Machine-learning estimates, not calculations

With ML-estimated HSE06, we obtain for one N atom in place of a host C atom immediately neighbouring the Cr interstitial in 4H-SiC (P63mc) an association energy for N_C(+1) + Cr_i(0) → N_C–Cr_i(+1) of 0.51 eV.

Calculations on Ag on Zr's site next to a vacancy of O in monoclinic ZrO2 with estimated HSE06 yield a defect-pair binding energy for Ag_Zr(-3) + v_O(0) → Ag_Zr–v_O(-3) of 1.24 eV.

With ML-estimated HSE06, we obtain for the Ca-on-Hf substitution directly beside a single Mn interstitial in m-HfO2 an energy released by the reaction Ca_Hf(-2) + Mn_i(+4) → Ca_Hf–Mn_i(+2) of 2.6 eV.

Calculations on the Ag_Si-Zn_Si pair in diamond cubic Si (Fd-3m) with surrogate HSE06 yield a binding energy (positive if they attract) (Fermi level at mid-gap) of 1.69 eV.